# Output of a DFT surrogate for known or invented materials (not calculations)

When the (1 0 1) face of Cu2InAlSe4 (copper indium aluminum selenide) (I-42m) is calculated with ML-r2SCAN, the ionization energy is 5.21 eV.